Estimated by a model fitted to DFT

{"formula": "monoclinic ZrO2", "case": "Lu_Zr-V_Zr complex", "xc": "surrogate HSE06", "remark": "shallow levels aren't counted", "distance of the -3/-5 level below the conduction band [eV]": 2.94}
{"formula": "zincite (ZnO)", "case": "Be at a Zn site next to a Se atom occupying an O site", "xc": "estimated HSE06", "remark": "shallow levels aren't counted", "ε(+4/+3) measured down from the conduction band edge [eV]": 2.49}